# Neural-network predictions for real and hypothetical materials (not calculations)

Crystal & Space group & Functional & Shear modulus [GPa] \\
\hline
LaSb3O9 & P21/m & ML-r2SCAN & 74 \\